Neural-network predictions for possibly hypothetical materials (not calculations):

We ran ML-DFT-r2SCAN on CaPt2Au10 (space group Fmmm) and found that its interband ε2 at 2 eV is 15.8. When amorphous Zr65Ti26Ba9 oxide is calculated with ML-r2SCAN+rVV10 (remark: a learned potential made the glass), the mean coordination of the cations is 6.47. We ran ML-r2SCAN+rVV10 on BaSrRhSi (space group Amm2, orthorhombic) and found that its daylight transmission at 10 nm thickness is 36.5 %. We ran ML-DFT-r2SCAN on Al2MoO4F2 (space group Pnma) and found that its energy separation between the two highest valence bands is 0.004 eV. When Fe2MgPt (space group Pm-3m, cubic) is calculated with ML-DFT-r2SCAN, the E-modulus is 142 GPa. When Ho4CrSn3Se12 (space group R-3m) is calculated with ML-DFT-r2SCAN, the transverse contraction ratio is 0.315. When Ge22H30CuBi4O14S2 (space group P-1, triclinic) is calculated with ML-r2SCAN+rVV10, the electron density-of-states effective mass is 5.4 m_0. We ran ML-DFT-r2SCAN on CaLuO(PO4) (space group P-1, triclinic) and found that its conduction-band polaron binding energy is 159 meV. We ran ML-DFT-r2SCAN on CsBe2GaCl8 (space group R-3m, rhombohedral) and found that its cohesive energy of the solid is 3.42 eV/atom. When Er2PtIn (space group P4/mmm) is calculated with ML-DFT-r2SCAN, the optical reflectivity R at 633 nm is 51.9 %. We ran ML-DFT-r2SCAN on Hf5SiIr6 (space group Immm, orthorhombic) and found that its interband ε2 at 3 eV is 16.9. We ran ML-DFT-r2SCAN on Th3Ti3Cr5SiB9 (space group I4mm, tetragonal) and found that its vibrational contribution to the free energy at 1000 K is -211 meV atom⁻¹. We ran ML-DFT-r2SCAN on CoAgAl2 (space group P4/mmm, tetragonal) and found that its ratio of bulk to shear moduli (K/G) is 1.93. When AsSe2 (space group C2, monoclinic) is calculated with ML-DFT-HSE06, the estimated Eg^SOC is 1.69 eV. When W(110)/SnO(001) is calculated with ML-r2SCAN+rVV10, the separation between the metal and substrate slabs is 2.38 Å. When Mg3V2O8 (space group C2/c) is calculated with ML-DFT-r2SCAN, the electron density-of-states effective mass is 13.7 m_0.